Surrogate-model predictions for known or invented materials (not first-principles results)

Q: What does ML-r2SCAN+rVV10 give for triclinic Cl2Ge32H22N2O4Pd [P-1, #2]?
A: The estimated band gap is 1.01 eV.

Task: estimate the ML-r2SCAN+rVV10 result for orthorhombic BeK4O8V2 [Ibam, #72].
Answer: mean electron effective mass 8.9 m_e

Q: What does ML-DFT (r2SCAN) give for Ca2PrRh [R3]?
A: The phonon-limited resistivity at 300 K is 60 μΩ cm.

Task: estimate the ML-DFT (r2SCAN) result for Ge at infinite dilution in fcc Cu.
Answer: heat of solution from its element 0.05 eV